# Surrogate-model predictions for possibly hypothetical materials (not simulated directly)

Q: What does ML-r2SCAN meta-GGA give for RbHgAlF6 (space group P-31c)?
A: The estimated fundamental gap including spin–orbit effects is 3.6 eV.

Q: What does ML-HSE06 hybrid DFT give for MgNb6O16 (space group P2/m, No. 10)?
A: The sub-gap reflectivity R is 0.14.